Machine-learning estimates, not calculations

compound & symmetry & system & functional & E$_{b}$ (positive = bound) for E$_{F}$ at the CBM [eV] \\
\hline
β-Si$_{3}$N$_{4}$ & P6$_{3}$/m & calcium-silicon pair (Ca$_\text{Si}$–Si$_\text{N}$) & estimated HSE06 & -0.88 \\